Fr9Cu7SbF29 (1 1 2) (C2) was studied in an ML model of the study of adsorption in HSE06+D4 (starting from r²SCAN's structures), where its CO adsorption energy (HSE06+D4) equals -0.59 eV.
Within ML-RPBE, intermetallic ZnNi (01-12) (R-3m) is found to have a DFT (RPBE) adsorption energy for H* of -0.39 eV.